Estimated by a model fitted to DFT

* cuprite (Cu2O), Sr replacing Cu neighboring an O vacancy defect: ML-predicted HSE06 (remark: shallow levels aren't counted) transition level above valence band (+1/-1) 1.71 eV
* cubic GaP, O replacing P neighboring Cu in an interstitial position: surrogate HSE06 (remark: shallow levels aren't counted) transition level above valence band (+2/0) 0.75 eV
* C [Fd-3m, cubic], substitutional Sn impurity neighboring O in an interstitial position: surrogate HSE06 (remark: shallow levels aren't counted) transition level above valence band (0/-2) 3.8 eV
* α-Al2O3, P replacing Al neighboring an Al vacancy defect: ML-estimated HSE06 (remark: shallow levels aren't counted) transition level above valence band (+2/+1) 0.79 eV